Estimates for ideal, clean interfaces

P63/mmc Ti3SiC2(0001) on Pnma TcP3(100) | surrogate r²SCAN+rVV10 (remark: this method failed a lab check: work of separation) | ideal work of separation 4.99 J m⁻²
CuAu(110) (P4/mmm)/Ge(100) (Fd-3m) interface | surrogate r²SCAN+rVV10 (remark: this method failed a lab check: work of separation) | ideal work of separation 2.46 J m⁻²
Ta3Al2C(110) (P4132)/ScGe(010) (Cmcm) interface | surrogate r²SCAN+rVV10 | ideal work of separation 2.72 J m⁻²
HgPo(110) (Fm-3m)/CuGaSe2(110) (I-42d) interface | surrogate r²SCAN+rVV10 (remark: this method failed a lab check: work of separation) | ideal work of separation 0.61 J m⁻²
La(100) (Fm-3m)/NdPt2(110) (Fd-3m) interface | surrogate r²SCAN+rVV10 | ideal work of separation 3.19 J m⁻²
Nb2O5(001) (C2/c)/LiC(101) (Immm) interface | surrogate r²SCAN+rVV10 | ideal work of separation 0.58 J m⁻²
GaGeTe(0001) (R-3m)/RbNdO2(0001) (R-3m) interface | surrogate r²SCAN+rVV10 | ideal work of separation 0.26 J m⁻²
LaMg3(100) (Fm-3m)/Ta4AlC3(0001) (P63/mmc) interface | surrogate r²SCAN+rVV10 | ideal work of separation 2.43 J m⁻²
Ni3S2(01-12) (R32)/BaTe2(112) (I4/mcm) interface | surrogate r²SCAN+rVV10 (remark: this method failed a lab check: work of separation) | ideal work of separation 1.41 J m⁻²
HfSiS(001) (P4/nmm)/Au(100) (Fm-3m) interface | surrogate r²SCAN+rVV10 | ideal work of separation 0.85 J m⁻²
Nb5Se4(100) (I4/m)/AuZn(110) (Pm-3m) interface | surrogate r²SCAN+rVV10 | ideal work of separation 0.72 J m⁻²
CaTe(100) (Fm-3m)/Ca3BiN(100) (Pm-3m) interface | surrogate r²SCAN+rVV10 | ideal work of separation 0.74 J m⁻²
Pd(111)/Ni2Si(210) | surrogate r²SCAN+rVV10 (remark: this method has passed no lab check, and failed one on pairs that react) | ideal work of separation 4.04 J m⁻²
P63/mmc V2GaC(0001) on Im-3m Na(110) | surrogate r²SCAN+rVV10 | ideal work of separation 1.5 J m⁻²
Nb3Au(100) (Pm-3n)/YScO3(100) (Pnma) interface | surrogate r²SCAN+rVV10 (remark: this method failed a lab check: work of separation) | ideal work of separation 2.23 J m⁻²
V(100) (Im-3m)/KYS2(0001) (R-3m) interface | surrogate r²SCAN+rVV10 (remark: this method failed a lab check: work of separation) | ideal work of separation 0.26 J m⁻²